Neither calculated nor measured, every value below is a machine-learned model's estimate of what the named method would find. Some random noise has been added.

In the estimated r²SCAN description of one Nb atom in an interstitial position sitting between the Rh₂Si film and the Si(110) surface (remark: an idealized interface), the segregation energy (negative when the best interface site is more stable than a site inside the semiconductor) is -1.9 eV.
Modelling the TiN(001)/HfSi(111) interface with 7.3e14 atoms/cm² of Cr (remark: this method has passed no lab check, and failed one on pairs that react) with estimated r2SCAN+rVV10, one finds that the relaxed interfacial work of separation is 2.3 J m-2.
System: an Ag–Ru defect pair (Ag<sub>i</sub>–Ru<sub>Al</sub>) in zincblende AlAs; functional: estimated HSE06; binding energy (energy cost of separating the pair) for neutral pair from neutral constituents: 1.03 eV.
For La on Zr's site next to Na on Hf's site in HfZrO4 (Pc, an ordered alloy), the pairing energy (neutral pair from neutral constituents, positive if bound) at the estimated HSE06 level of theory is about -0.5 eV.
The estimated HSE06 functional places the binding energy (neutral pair from neutral constituents, isolated defects minus complex) for Re on Ge's site next to interstitial Pd in diamond-cubic Ge (Fd-3m) at 1.51 eV.
According to estimated r2SCAN+rVV10, the relaxed adhesion energy (work per area to split the interface, minimized over which surface keeps the impurity) for the Ag(001)/MgF₂(100) interface with Al at 0.50 monolayer coverage (remark: this method failed a lab check: a work of adhesion's change between two substrates) equals 0.43 J m-2.
Checked the estimated HSE06 binding energy (positive if they attract) (between neutral defects) for a pair made of a substitutional Se impurity at the O site and a Zr self-interstitial in baddeleyite (ZrO₂) and got 0.2 eV.
If you need the relaxed interfacial work of separation for W(110)/Si-ended Ti₃SiC₂(0001) with Cr at 12.3 atoms per nm² between film and substrate (remark: this method has passed no lab check, and failed one on pairs that react), estimated r2SCAN+rVV10 gives 5.12 J m-2.
For the C–Be complex (C(i)–Be(Ge)) in zinc-blende SiGe (alloy with ordered site occupancy), the estimated HSE06 binding energy (positive if they attract) (between neutral defects) is 2.2 eV.
At the estimated HSE06 level, the binding energy of the complex (energy cost of separating the pair) for neutral defects for the complex formed by a Cl interstitial defect and a Cl substitutional in Si-I is 2.78 eV.
This section concerns a layer of Bi(0001) on a substrate of NiSi(011) with 7.6 atoms of F per square nanometre sandwiched between them (remark: not checked against measurements), whose relaxed interfacial work of separation in estimated r²SCAN is 0.3 J m-2.
Evaluating the complex binding energy (neutral defects, energy cost of separating the pair) for a C–Li defect pair (C_As–Liᵢ) in cubic boron monoarsenide with estimated HSE06 gives 1.49 eV.
Method: estimated HSE06; property: total binding energy (energy released on assembling the neutral cluster from isolated neutral defects); structure: a vacancy whose nearest neighbours include three Al and one C in diamond-cubic germanium; value: about 1.2 eV.
For C on Si's site next to interstitial vanadium in diamond cubic Si (Fd-3m), the estimated HSE06 binding energy for neutral defects (energy cost of separating the pair) is 0.48 eV.
Estimated r²SCAN bulk-to-interface segregation energy for interstitial Mn at an interface site in the ScGe (CrB type)/Ge(001) stack (remark: an idealized interface): about -2.6 eV.
Estimated r²SCAN predicts the interface segregation energy for the Au_i defect at an interface site in the Tl/Ge(110) stack (remark: an idealized interface) to be -2.45 eV.
With exchange and correlation described by estimated r2SCAN+rVV10, the relaxed separation work (lower of the values for leaving the impurity on the film or on the substrate) for Mo(110)/YF₃(010) with F at an areal density of 6.0 nm^-2 between film and substrate (remark: this method failed a lab check: a work of adhesion's change between two substrates) is 0.98 J m-2.
